{"compound": "Fe₃CuSn₈Pt₃Rh", "space_group": "Pmc2₁", "method": "ML-DFT-r2SCAN", "Drude plasma energy ħΩ_p [eV]": 3.00}
{"compound": "Ni₅VO₄(BO₃)₂", "space_group": "Pmc2₁", "method": "ML-r2SCAN+U", "bulk modulus B0 [GPa]": 188}
{"compound": "InP₃ deposited on InAs(110)", "method": "ML-DFT-r2SCAN", "interface energy per unit area [J/m²]": 0.79}
{"compound": "MoO₃ (molybdenum(VI) oxide)", "space_group": "P2₁/m", "system": "substitutional chlorine impurity at the oxygen site (Cl_O)", "method": "ML-DFT-HSE06", "remark": "further charges may be stable", "transition level ε(+1/0) measured from the VBM [eV]": 2.16}
{"compound": "non-crystalline Si–Ba–Y–O (25.1 at.% Si, 9.6 at.% Ba, 2.2 at.% Y and 63.1 at.% O)", "method": "ML-r2SCAN+rVV10", "remark": "a learned potential made the glass", "dens. [g/cm^3]": 3.51}
{"compound": "MgHgZn2S4", "space_group": "I-42m", "system": "Ho on Zn's site", "method": "ML-DFT-HSE06", "remark": "further charges may be stable; 4f levels left out", "transition level ε(+1/0) measured from the VBM [eV]": 2.64}
{"compound": "SrCs₂S₂", "space_group": "Fddd", "method": "ML-DFT-r2SCAN", "mh* [m₀]": 3.19}
{"compound": "Ti₃SiC₂ deposited on GaP(100)", "method": "ML-DFT-r2SCAN", "interface energy per unit area [J/m²]": -0.90}
{"compound": "BaSr₂CaSnSeS₄", "space_group": "P1", "system": "sulfur vacancy migration, ion charge: -2, path: the easiest", "method": "ML-HSE06 on a learned potential's paths", "migration barrier [eV]": 1.18}
{"compound": "Ca3LaPaTi3S4O9", "space_group": "C2", "method": "ML-GW (G0W0 from r2SCAN)", "predicted energy band gap [eV]": 2.80}
{"compound": "LaRhPdAl₂", "space_group": "P4/nmm", "method": "ML-DFT-r2SCAN", "enthalpy of formation [eV per atom]": -0.95}
{"compound": "non-crystalline Si–Ge–B–O (26.1 at.% Si, 4.1 at.% Ge, 3.7 at.% B and 66 at.% O)", "method": "ML-r2SCAN+rVV10", "remark": "a learned potential made the glass", "elastic modulus (E) [GPa]": 58}
{"compound": "BaSc₁₂Al₆Mg₉", "space_group": "P-31m", "method": "ML-DFT-r2SCAN", "bulk modulus B0 [GPa]": 53}
{"compound": "TlInO₃", "space_group": "R-3", "system": "thallium vacancy migration, ion charge: 3, path: the easiest", "method": "ML-HSE06 on a learned potential's paths", "migration barrier [eV]": 1.71}
{"compound": "ScBi₃S₆(100) surface", "space_group": "P2₁/m", "system": "from the bulk band edges", "method": "ML-DFT-HSE06", "ionization energy [eV]": 5.36}
{"compound": "Ca3Sn2O7", "space_group": "Cmc21", "system": "Sn on Ca's site, in the growth that favours it most", "method": "ML-r2SCAN with HSE06 band edges", "remark": "further charges may be stable", "ΔHf (EF = E_VBM + Eg/2) [eV]": -0.36}
{"compound": "CdNb₂N₄", "space_group": "Fd-3m", "method": "ML-DD-r2SCANH with spin-orbit coupling", "predicted energy band gap [eV]": 1.00}
{"compound": "Zn₇Al₂₂O₄₀", "space_group": "C2", "method": "ML-DFT-r2SCAN", "predicted energy band gap [eV]": 4.54}
{"compound": "RaLaCoLiGe2N2", "space_group": "Pmm2", "system": "(111) surface", "method": "an ML model of the study of adsorption in HSE06 (starting from r2SCAN+rVV10's structures)", "CO adsorption energy (HSE06) [eV]": -1.67}
{"compound": "Cr2F7", "space_group": "Imma", "method": "ML-DFT-HSE06", "clamped-ion dielectric permittivity ε(∞)": 2.42}
{"compound": "non-crystalline Al–Si–O–N (28.7 at.% Al, 11.2 at.% Si, 49.3 at.% O and 10.8 at.% N)", "method": "an ML model of a learned potential", "dens. [g/cm^3]": 2.83}
{"compound": "non-crystalline La–Al–Ti–O (36.2 at.% La, 2.4 at.% Al, 1.2 at.% Ti and 60.2 at.% O)", "method": "ML-r2SCAN+rVV10", "remark": "a learned potential made the glass", "formation energy per atom (E_form) [eV per atom]": -3.65}
{"compound": "MoO₂F₂ (molybdenum difluoride dioxide)", "space_group": "Cmcm", "method": "ML-DFT-HSE06", "clamped-ion dielectric permittivity ε(∞)": 3.24}
{"compound": "TmBiPd2Se4", "space_group": "Fm-3m", "system": "(331) surface", "method": "ML-DFT-r2SCAN", "WF [eV]": 4.81}